Neural-network predictions for real and hypothetical materials:

## In0.4375Al0.5625As/In0.25Al0.75As0.75Sb0.25 on InP(110)
ML-HSE06 + SOC results
remark: this method failed a lab check
valence band lineup (In0.4375Al0.5625As measured from In0.25Al0.75As0.75Sb0.25): -0.23 eV

## In0.25Ga0.75As0.25Sb0.75/Al0.5625Ga0.4375Sb on In0.0625Ga0.9375Sb(001)
ML-HSE06 + SOC results
remark: this method failed a lab check
valence band lineup (In0.25Ga0.75As0.25Sb0.75 measured from Al0.5625Ga0.4375Sb): 0.18 eV

## In0.0625Al0.875Ga0.0625N–In0.125Al0.375Ga0.5N heterointerface on AlN(0001)
ML-HSE06 + SOC results
remark: this method failed a lab check
valence band lineup (In0.0625Al0.875Ga0.0625N measured from In0.125Al0.375Ga0.5N): -0.60 eV

## InxAl1−xN (x = 0.125)–InxGa1−xN (x = 0.25) heterointerface on GaN(0001)
ML-HSE06 + SOC results
remark: this method failed a lab check
valence band lineup (In0.125Al0.875N measured from In0.25Ga0.75N): -0.71 eV